Output of a DFT surrogate for possibly hypothetical materials:

formula & space group & system & theory & remark & (0/+1) CTL above the VBM [eV] \\
\hline
beta-Bi2O3 & - & Li_i & ML-HSE06 hybrid DFT & further charges may be stable & 2.7 \\
CsRbK4P2 & R-3m & P on K's site & ML-HSE06 hybrid DFT & further charges may be stable & 0.6 \\